Rough figures, taken from calculations and perturbed at random.

Result for a defect pair of a Zr-on-Si substitution and a Zr-on-Si substitution (Zr_Si–Zr_Si) in α-quartz SiO2, approximate HSE level, pair binding energy (energy released on pairing) for neutral defects: -0.67 eV.
Density functional theory with approximate HSE puts the pair binding energy (energy released on pairing) for neutral defects for a defect pair of interstitial O and a Bi substitutional (O_i–Bi_Si) in Si-I at 0.24 eV.
The approximate r²SCAN data give the interfacial segregation energy relative to bulk GaAs for Sn replacing Ga or In at the interface of In0.25Ga0.75As grown on GaAs(001) (0.78×10¹⁴/cm²) as -0.12 eV.
In approximate r²SCAN, the energy relative to the main interface site (Ge site, third atomic layer of Si0.25Ge0.75) associated with In_Ge or In_Si at the Ge/Si0.25Ge0.75(001) heterointerface (1.59×10¹⁴/cm²) (remark: the alloy is an ordered stand-in) is 0.2 eV.
Note that the approximate HSE pair binding energy (energy released on pairing) for (N_O–Si_Al)^{2-} formed from N_O^{-} + Si_Al^{-} for a defect pair of a Si-on-Al substitution and a N-on-O substitution (Si_Al–N_O) in alpha-Al2O3 (R-3c) is 1.04 eV.
As for InAs0.1875Sb0.8125/InAs0.3125Sb0.6875 on In0.8125Al0.1875Sb(001) (remark: a layer has next to no gap), the conduction band offset of the second layer with respect to the first layer with approximate HSE06+SOC comes out at about -0.2 eV.
Method: approximate r²SCAN; property: interfacial segregation energy relative to bulk GaN; structure: Mg replacing Ga or In at the interface of In0.25Ga0.75N grown on GaN(0001) (2.85×10¹⁴/cm²); value: -0.12 eV.
Based on approximate r2SCAN+rVV10 with HSE06 band edges, the conduction band offset of the top layer with respect to the bottom layer for a vertical MoSTe/WSeS heterostructure of monolayers is estimated at about 0.25 eV.
